Q: What does ML-r2SCAN+rVV10 give for R-3m GeSb2Te4(0001) on P4/nmm LaOF(100)?
A: The interfacial dipole is 0.37 eV.

Q: What does ML-r2SCAN+SOC give for Cs3ReH6 (Fm-3m)?
A: The conduction-band spin splitting Δ_c is 0.0 meV.